{"formula": "amorphous Ge17As8Se75", "xc": "ML-r2SCAN+D3", "remark": "a learned potential made the glass", "per-atom formation energy [eV atom⁻¹]": -0.08}
{"formula": "F2In3LaO6", "sg": "Cmmm", "xc": "ML-optB86b-vdW", "formation enthalpy [eV atom⁻¹]": -2.17}